# Approximate values from a learned model for known or invented materials (not simulated directly)

When Mo2Se (space group No. 12) is calculated with ML-r²SCAN+rVV10, the estimated VBM–CBM gap is 0.00 eV.
When Bi2FeO4 (space group No. 141) is calculated with ML-r²SCAN+U, the estimated VBM–CBM gap is 0.93 eV.
We ran ML-GGA-PBEsol on WCrSi (space group No. 216) and found that its estimated VBM–CBM gap is 0.00 eV.
We ran ML-r²SCAN on Li2MgBr4 (space group No. 227) and found that its estimated VBM–CBM gap is 5.14 eV.